Surrogate-model predictions

ML-r2SCAN+rVV10 run on CuAu(101) in contact with GeO2(100) (rutile type) (remark: this method failed a lab check: a work of adhesion's change between two substrates) finished: work of interfacial separation per unit area = 0.62 J m⁻²
ML-r2SCAN+rVV10 run on Cu2GeS3(010)/GdAlO3(100) interface finished: interface separation energy = 1.33 J m⁻²
ML-r2SCAN+rVV10 run on Ni(110)/TiAl(101) interface finished: interface separation energy = 4.94 J m⁻²
ML-r2SCAN+rVV10 run on PdCoO2(01-12)/NiSb2(010) interface finished: interface separation energy = 1.14 J m⁻²
ML-r2SCAN+rVV10 run on PtSi(101)/Pd(110) interface finished: interface separation energy = 3.95 J m⁻²
ML-r2SCAN+rVV10 run on Pnma Sb2S3(100) on Pnma LaGaO3(100) finished: interface separation energy = 0.46 J m⁻²
ML-r2SCAN+rVV10 run on tetragonal YSi2(001)/TiH2(101) interface finished: interface separation energy = 2.03 J m⁻²
ML-r2SCAN+rVV10 run on Pt3Te4(0001)/PdGe(011) interface finished: interface separation energy = 0.94 J m⁻²